Estimates from a network trained on simulations for possibly hypothetical materials:

crystal & method & remark & work of separation [J/m2] \\
\hline
cubic CsF(100)/hexagonal perovskite Ba5Nb4O15(0001) interface & ML-r2SCAN+rVV10 & this method failed a lab check & 0.6 \\
tetragonal Sn(101)/tetragonal Sr3SiO5(110) interface & ML-r2SCAN+rVV10 & this method failed a lab check & 0.9 \\
I-42d AgGaTe2(101) on R-3 ZnSnF6(11-20) & ML-r2SCAN+rVV10 & this method failed a lab check & 0.4 \\
cubic BaF2(111)/monoclinic P2O5(001) interface & ML-r2SCAN+rVV10 & this method failed a lab check & 0.2 \\
cubic KHgF3(100)/zinc-blende BeTe(110) interface & ML-r2SCAN+rVV10 & this method failed a lab check & 1.9 \\
cubic Li3Sb(110)/tetragonal SrO2(001) interface & ML-r2SCAN+rVV10 & this method failed a lab check & 1.4 \\
hexagonal ZrB2(0001)/trigonal CaZn2P2(0001) interface & ML-r2SCAN+rVV10 & this method failed a lab check & 2.7 \\
fcc Al(110)/cubic Co2MnGa(110) interface, coincidence cell 3 & ML-r2SCAN+rVV10 & this method failed a lab check & 3.5 \\
Pm-3n V3Sb(100) on P63/mmc CuAlO2(10-10) & ML-r2SCAN+rVV10 & this method failed a lab check & 1.9 \\
tetragonal PbTiO3(100)/cubic ScF3(100) interface & ML-r2SCAN+rVV10 & this method failed a lab check & 1.3 \\
C15 YRh2(110)/tetragonal CdSnAs2(110) interface & ML-r2SCAN+rVV10 & this method failed a lab check & 2.5 \\
cubic SrPd2(110)/hexagonal GaS(0001) interface & ML-r2SCAN+rVV10 & this method failed a lab check & 0.8 \\
bcc Li(100)/rhombohedral Bi2Se3(0001) interface & ML-r2SCAN+rVV10 & this method failed a lab check & 1.7 \\
cubic CdF2(111)/orthorhombic GeS(100) interface & ML-r2SCAN+rVV10 & this method failed a lab check & 0.4 \\
pyrochlore La2Zr2O7(110)/orthorhombic NiSi(001) interface, coincidence cell 3 & ML-r2SCAN+rVV10 & this method failed a lab check & 1.4 \\
tetragonal YB4(100)/tetragonal TaO2(110) interface & ML-r2SCAN+rVV10 & this method failed a lab check & 2.1 \\